* Pt (100)/1L-antimonene junction: ML-r²SCAN+rVV10 with HSE06 band edges (remark: this method failed a lab check) Schottky barrier Φ_n 0.99 eV
* Sc (0001)/1L-MoSSe (S side down) junction: ML-r²SCAN+rVV10 with HSE06 band edges (remark: this method failed a lab check) Schottky barrier Φ_n 0.64 eV
* Ag (111)/1L-ZrNCl junction: ML-r²SCAN+rVV10 with HSE06 band edges (remark: this method failed a lab check) Schottky barrier Φ_n 0.12 eV
* Ru (101̄0)/1L-WSe₂ junction: ML-r²SCAN+rVV10 with HSE06 band edges (remark: this method failed a lab check) Schottky barrier Φ_n 0.85 eV
* monolayer BiOBr on Pt(110): ML-r²SCAN+rVV10 with HSE06 band edges (remark: this method failed a lab check) Schottky barrier Φ_n -0.24 eV
* CoSi₂ (111)/1L-ZrSe₂ junction: ML-r²SCAN+rVV10 with HSE06 band edges (remark: this method failed a lab check) Schottky barrier Φ_n 0.30 eV
* PdBi₂/1L-PbI₂ junction: ML-r²SCAN+rVV10 with HSE06 band edges (remark: this method failed a lab check) Schottky barrier Φ_n -0.31 eV
* Ru (0001)/1L-ZrNCl junction: ML-r²SCAN+rVV10 with HSE06 band edges (remark: this method failed a lab check) Schottky barrier Φ_n 0.10 eV
* monolayer GaTe on Ga(010): ML-r²SCAN+rVV10 with HSE06 band edges (remark: this method failed a lab check) Schottky barrier Φ_n 0.66 eV
* monolayer arsenene on Bi(01-12): ML-r²SCAN+rVV10 with HSE06 band edges (remark: this method failed a lab check) Schottky barrier Φ_n 0.70 eV
* monolayer MoSi2N4 on Al(110): ML-r²SCAN+rVV10 with HSE06 band edges (remark: this method failed a lab check) Schottky barrier Φ_n 0.23 eV
* monolayer PtS2 on ZrTe2: ML-r²SCAN+rVV10 with HSE06 band edges (remark: this method failed a lab check) Schottky barrier Φ_n 0.79 eV
* Fe (100)/1L-Bi₂Se₃ junction: ML-r²SCAN+rVV10 with HSE06 band edges (remark: this method failed a lab check) Schottky barrier Φ_n -0.52 eV
* Re (0001)/1L-MoS₂ junction: ML-r²SCAN+rVV10 with HSE06 band edges (remark: this method failed a lab check) Schottky barrier Φ_n 0.60 eV
* monolayer WSSe (Se side down) on Cu(110): ML-r²SCAN+rVV10 with HSE06 band edges (remark: this method failed a lab check) Schottky barrier Φ_n 0.76 eV
* monolayer ZrSe2 on Sb(01-12): ML-r²SCAN+rVV10 with HSE06 band edges (remark: this method failed a lab check) Schottky barrier Φ_n 0.23 eV
* monolayer PdSe2 on Ti(11-20): ML-r²SCAN+rVV10 with HSE06 band edges (remark: this method failed a lab check) Schottky barrier Φ_n 1.32 eV
* Sn (101)/1L-PdSe₂ junction: ML-r²SCAN+rVV10 with HSE06 band edges (remark: this method failed a lab check) Schottky barrier Φ_n 0.69 eV
* Cu (111)/1L-BiOCl junction: ML-r²SCAN+rVV10 with HSE06 band edges (remark: this method failed a lab check) Schottky barrier Φ_n -0.25 eV
* Ru (112̄0)/1L-PtSe₂ junction: ML-r²SCAN+rVV10 with HSE06 band edges (remark: this method failed a lab check) Schottky barrier Φ_n 1.53 eV
* monolayer PtS2 on Au(100): ML-r²SCAN+rVV10 with HSE06 band edges (remark: this method failed a lab check) Schottky barrier Φ_n 0.91 eV
* TaC (100)/1L-SnS junction: ML-r²SCAN+rVV10 with HSE06 band edges (remark: this method failed a lab check) Schottky barrier Φ_n 0.54 eV
* Rh (111)/1L-WSSe (Se side down) junction: ML-r²SCAN+rVV10 with HSE06 band edges (remark: this method failed a lab check) Schottky barrier Φ_n 1.14 eV
* monolayer arsenene on HfN(100): ML-r²SCAN+rVV10 with HSE06 band edges (remark: this method failed a lab check) Schottky barrier Φ_n 0.44 eV
* monolayer Sb2Te3 on Td-WTe2: ML-r²SCAN+rVV10 with HSE06 band edges (remark: this method failed a lab check) Schottky barrier Φ_n 0.29 eV
* Ir (100)/1L-HfS₂ junction: ML-r²SCAN+rVV10 with HSE06 band edges (remark: this method failed a lab check) Schottky barrier Φ_n 0.67 eV
* Sn (101)/1L-TiS₃ junction: ML-r²SCAN+rVV10 with HSE06 band edges (remark: this method failed a lab check) Schottky barrier Φ_n 0.22 eV
* VN (100)/1L-WSSe (S side down) junction: ML-r²SCAN+rVV10 with HSE06 band edges (remark: this method failed a lab check) Schottky barrier Φ_n 0.24 eV
* monolayer PtTe2 on PtTe: ML-r²SCAN+rVV10 with HSE06 band edges (remark: this method failed a lab check) Schottky barrier Φ_n 0.79 eV
* monolayer PtS2 on Fe(110): ML-r²SCAN+rVV10 with HSE06 band edges (remark: this method failed a lab check) Schottky barrier Φ_n 1.30 eV
* TaS₂/1L-α-In₂Se₃ (octahedral In down) junction: ML-r²SCAN+rVV10 with HSE06 band edges (remark: this method failed a lab check) Schottky barrier Φ_n 0.65 eV
* Y (0001)/1L-HfSe₂ junction: ML-r²SCAN+rVV10 with HSE06 band edges (remark: this method failed a lab check) Schottky barrier Φ_n 0.17 eV